Predictions of a model fitted to DFT for materials that may not exist:

Calculations on tetragonal K3TlTiO2F4 (I4mm, #107) with ML-r²SCAN+rVV10 yield a bulk modulus K of 51 GPa.

With ML-GGA-PBEsol, we obtain for monoclinic HfTi4B6N11 (C2/m, #12) a bulk modulus K of 175 GPa.